Surrogate-model predictions

{"compound": "SiC", "system": "Mg_Si bound to a nearest-neighbour Si vacancy in charge state +2, 3C", "method": "estimated r2SCAN", "migration barrier [eV]": 5.26}